Estimates, from a fitted model

# ML-estimated band gap [electron-volts]; ML-estimated thermal conductivity [W/(m K)]; ML-estimated bulk modulus [GPa]; ML-estimated highest phonon frequency [THz]; ML-estimated relative permittivity
Cs₂I₆Pb, 1.69 0.329 10.5 4.28 9.5
Sr2Fe0.99Co0.01NbO6 [P21/c], 2.03 3.32 164 24.2 40.6
CdAl₂S₂.₄Se₁.₆, 3.41 1.92 44.5 13.3 8.1
Mo₀.₂₅W₀.₇₅O₂, 0.93 12.6 254 22.9 18.5
Pb₂Br₃F₇, 2.96 0.72 22.2 15.8 11.8
In₀.₄₅Ga₀.₅₅NO₀.₀₅, 2.00 26.3 160 21.3 11.3
Na₆Sr₃La₂Ta₈O₂₉, 4.01 1.72 116 26.4 40.9
Cs₃Bi₁.₂₇Sb₀.₇₃Br₉, 2.41 0.238 13.7 6.14 12.9
CaTb₁.₂Y₀.₈NiO₅, 2.72 2.36 141 22.7 20.4
Zn₂CdS₃, 3.08 5.1 71 10.1 8.6
K₂Mg(SiSe₃)₂, 2.88 0.89 21.3 14.9 8.2
BiSBr₀.₅₃Cl₀.₄₇, 1.85 0.75 28.9 9.21 43.0
YErV₂O₈, 3.64 6.9 134 27.0 11.0
Tl₃Sb₀.₇Bi₁.₃Br₉, 2.29 0.252 17.7 5.69 22.8
TaWO4, 0.91 5.1 241 22.9 23.7
V₀.₀₄Ta₀.₉₆O₂, 0.35 3.44 227 23.6 25.8
Ga₂Te₁.₅Se₁.₅, 1.56 1.76 36.1 8.31 10.6
Ag₂TiCl₃.₆F₀.₄, 1.84 0.415 25.5 12.7 16.3
Li₀.₉₂Ag₀.₀₈InP₂Se₆, 1.90 1.32 29.6 15.4 13.1
Ag₂Se₀.₉₉S₀.₀₁, 0.28 0.341 68 6.11 19.8
RbSmCdSe₃, 2.43 0.99 26.8 6.11 11.7
Tb₂EuS₄, 1.71 1.46 74 9.31 15.7
Ge0.65Sn0.35O2, 4.09 28.7 191 26.2 12.2
La₂MnMgO₆, 2.30 3.44 150 20.9 22.7
CdCeKS₃ [Cmcm, No. 63], 2.58 1.39 33.6 9.50 10.7
Cs₄SnSe₄, 2.45 0.501 14.0 6.66 7.4
Tl₂Ag₂SnS₄ [Ibam, No. 72], 1.90 0.391 26.8 9.99 21.4
SmSi3N5, 4.25 7.0 168 32.6 13.2
Al₀.₄₂In₀.₅₈As₀.₇₅Sb₀.₂₅, 1.05 4.19 63 10.6 13.5
K4Mn2Ga6Te13, 1.43 1.05 20.3 7.42 10.5
Cs₀.₂₅Rb₀.₇₅Cl, 8.10 1.13 16.8 3.90 5.4
Nb₂Tl₃AsS₁₁, 1.74 0.81 25.0 15.0 14.6